Machine-learning estimates, not calculations

wurtzite AlN, Mn-on-Al substitution paired with a W-on-Al substitution
functional: ML-estimated HSE06 hybrid DFT
remark: shallow levels aren't counted
(0/−1) charge transition level above the VBM: 4.28 eV

β-Ga2O3, Ga-vacancy-assisted migration of Ga-site Nb, 3- charge state
functional: estimated HSE06 hybrid DFT
migration barrier: 2.5 eV

3C-SiC (F-43m), B on C's site next to Ge on Si's site
functional: estimated HSE06 hybrid DFT
remark: shallow levels aren't counted
(0/−1) charge transition level above the VBM: 0.77 eV

alpha-Al2O3 (No. 167), Be-on-Al substitution paired with a Fe-on-Al substitution
functional: ML-HSE06 hybrid DFT
complex binding energy ((Be_Al-Fe_Al)⁻¹ formed from Be_Al⁻¹ + Fe_Al⁰, positive if bound): 0.21 eV

wurtzite GaN (No. 186), Mn-on-Ga substitution paired with a W-on-Ga substitution
functional: ML-estimated HSE06 hybrid DFT
complex binding energy ((Mn_Ga-W_Ga)⁺¹ formed from Mn_Ga⁻¹ + W_Ga⁺², positive if bound): 1.27 eV

monoclinic HfO2 (P21/c), Ag on Hf's site next to interstitial vanadium (V, which isn't a vacancy)
functional: ML-HSE06 hybrid DFT
remark: shallow levels aren't counted
(−1/−2) charge transition level above the VBM: 4.07 eV

ordered Hf0.5Zr0.5O2 (No. 7), Mg-on-Zr substitution paired with a Ti-on-Hf substitution, an ordered alloy
functional: surrogate HSE06 hybrid DFT
remark: shallow levels aren't counted
(0/−2) charge transition level above the VBM: 1.18 eV

zinc-blende SeZn, Mg-on-Zn substitution paired with a Ta-on-Zn substitution
functional: surrogate HSE06 hybrid DFT
complex binding energy (neutral pair from neutral constituents, positive if bound): 0.09 eV

quartz (O2Si) (No. 154), N-on-O substitution paired with C at an interstitial site
functional: ML-predicted HSE06 hybrid DFT
complex binding energy ((N_O-C_i)⁻¹ formed from N_O⁻¹ + C_i⁰, positive if bound): 1.4 eV

orthorhombic N2OSi2, Ge_i migration, 4+ charge state
functional: estimated HSE06 hybrid DFT
migration barrier: 1.21 eV

orthorhombic NiSi, Ni-vacancy-assisted migration of Ni-site Sc
functional: ML-r2SCAN meta-GGA
migration barrier: 2.45 eV

HfO4Si (No. 141), La-on-Hf substitution paired with a Zn-on-Si substitution
functional: ML-predicted HSE06 hybrid DFT
remark: shallow levels aren't counted
(0/−1) charge transition level above the VBM: 0.87 eV

diamond-cubic Ge, Cl at an interstitial site paired with vanadium at an interstitial site
functional: surrogate HSE06 hybrid DFT
complex binding energy (Fermi level at the conduction band minimum, positive if bound): 1.14 eV

tetragonal O3SrTi (No. 140), B-on-Sr substitution paired with a Sb-on-Sr substitution
functional: ML-estimated HSE06 hybrid DFT
remark: shallow levels aren't counted
(+2/0) charge transition level above the VBM: 3.11 eV

2H-Se2W (No. 194), Cl-on-Se substitution paired with a Ge-on-W substitution
functional: estimated HSE06 hybrid DFT
complex binding energy (neutral pair from neutral constituents, positive if bound): 1.64 eV

zincite (OZn), Sn-on-Zn substitution paired with Co at an interstitial site
functional: surrogate HSE06 hybrid DFT
remark: shallow levels aren't counted
(+3/+1) charge transition level below the CBM: 0.74 eV

rhombohedral AlLaO3 (No. 167), C-on-La substitution paired with a Mn-on-Al substitution
functional: surrogate HSE06 hybrid DFT
complex binding energy ((C_La-Mn_Al)⁺³ formed from C_La⁺¹ + Mn_Al⁺², positive if bound): 0.79 eV

BN (F-43m), vacancy of N next to interstitial Cr
functional: ML-predicted HSE06 hybrid DFT
complex binding energy ((V_N-Cr_i)⁺² formed from V_N⁺¹ + Cr_i⁺¹, positive if bound): 1.42 eV

InP (F-43m), Cr migration by the interstitial mechanism, zinc-blende, charge +2
functional: ML-r2SCAN meta-GGA
migration barrier: 0.96 eV

3C-GaP, Si-on-Ga substitution paired with F at an interstitial site
functional: ML-predicted HSE06 hybrid DFT
remark: shallow levels aren't counted
(+2/0) charge transition level above the VBM: 0.02 eV

ZrO2 (P42/nmc), Ti migration by the interstitial mechanism, tetragonal, charge +2
functional: estimated r2SCAN meta-GGA
migration barrier: 2.07 eV

β-N4Si3, Sn-on-Si substitution paired with the N vacancy
functional: ML-HSE06 hybrid DFT
complex binding energy ((Sn_Si-V_N)⁻³ formed from Sn_Si⁻² + V_N⁻¹, positive if bound): 1.64 eV

BAs (F-43m), Si migration by the interstitial mechanism, zinc-blende, charge +1
functional: ML-r2SCAN meta-GGA
migration barrier: 1.53 eV

Au (Fm-3m), Ta migration by the vacancy mechanism, fcc, on Au's site, paired with a vacancy of Au
functional: ML-estimated r2SCAN meta-GGA
migration barrier: 1.02 eV

zinc-blende SZn (No. 216), Zn vacancy paired with Ni at an interstitial site
functional: ML-predicted HSE06 hybrid DFT
complex binding energy ((V_Zn-Ni_i)⁺² formed from V_Zn⁰ + Ni_i⁺², positive if bound): 1.27 eV

romarchite (OSn), H at an interstitial site paired with N at an interstitial site
functional: ML-estimated HSE06 hybrid DFT
complex binding energy ((H_i-N_i)⁰ formed from H_i⁺¹ + N_i⁻¹, positive if bound): 1.28 eV

La2O3 (P-3m1), C migration by the vacancy mechanism, hexagonal, on O's site, paired with a vacancy of O, charge +2
functional: ML-r2SCAN meta-GGA
migration barrier: 1.19 eV

CuAu-I ordered InGaAs2 (P-4m2), La on Ga's site next to interstitial Co, an ordered alloy
functional: ML-estimated HSE06 hybrid DFT
complex binding energy ((La_Ga-Co_i)⁺¹ formed from La_Ga⁰ + Co_i⁺¹, positive if bound): 0.15 eV

GaInO4Zn (No. 10), Ca-on-Ga substitution paired with a Nb-on-In substitution, an ordered alloy
functional: surrogate HSE06 hybrid DFT
remark: shallow levels aren't counted
(+2/+1) charge transition level above the VBM: 0.02 eV

tungstenite (S2W) (No. 194), Se-on-S substitution paired with the S vacancy
functional: estimated HSE06 hybrid DFT
complex binding energy (neutral pair from neutral constituents, positive if bound): 0.02 eV

ZnTe (F-43m), Hf migration by the vacancy mechanism, zinc-blende, on Zn's site, paired with a vacancy of Zn, charge 0
functional: ML-estimated HSE06 hybrid DFT
migration barrier: 1.6 eV

cubic diamond (C), substitutional N impurity paired with Cr at an interstitial site
functional: ML-predicted HSE06 hybrid DFT
remark: shallow levels aren't counted
(+2/+1) charge transition level above the VBM: 0.72 eV